formula	space group	theory	remark	result
amorphous Si54Al46 oxynitride with 27% N	-	ML-r2SCAN meta-GGA	a learned potential made the glass	static dielectric constant 7.1
Pnma SnS(100) on F-43m GaAs(100)	-	ML-r2SCAN+rVV10 with HSE06 band edges	-	valence band discontinuity ΔE<sub>v</sub> (positive if higher in SnS) -0.6 eV
Ge<sub>8</sub>S<sub>9</sub>	Fdd2	ML-r2SCAN+rVV10	without LO-TO splitting	highest optical phonon frequency at Γ 353 cm-1
amorphous Ag<sub>0.49</sub>Te<sub>0.22</sub>Se<sub>0.29</sub>	-	ML-r2SCAN+rVV10	a learned potential made the glass	density 7.2 g/cm3
SrC<sub>2</sub>(10-1) surface	C2/c	ML-r2SCAN meta-GGA	-	surface energy per unit area 0.5 J m-2
La<sub>2</sub>Ni<sub>4</sub>Ga<sub>3</sub>Al	P-4m2	ML-r2SCAN meta-GGA	-	plasma energy ħω_p 4.0 eV
Rb<sub>2</sub>NaVOF<sub>5</sub>	I4mm	ML-r2SCAN+U	-	hole effective mass 28 m_e
Y<sub>4</sub>Hf<sub>12</sub>Cd<sub>3</sub>	P-4m2	ML-r2SCAN+rVV10	-	bulk elastic modulus 87 GPa
ZrMoN<sub>2</sub>	P-6m2	ML-r2SCAN meta-GGA	-	G 181 GPa
amorphous Ge<sub>0.35</sub>Sb<sub>0.2</sub>Te<sub>0.34</sub>S<sub>0.11</sub>	-	ML-r2SCAN+rVV10	a learned potential made the glass	Young's modulus E 29 GPa
BaTiO<sub>3</sub>(210) [P4mm] with a HfS<sub>3</sub>(001) [P2<sub>1</sub>/m] overlayer	-	ML-r2SCAN+rVV10 with HSE06 band edges	-	valence band discontinuity ΔE<sub>v</sub> (positive if higher in HfS<sub>3</sub>) -0.6 eV
Ru<sub>6</sub>CO(10-12) surface	P-31c	ML-r2SCAN meta-GGA	-	work function Φ 4.8 eV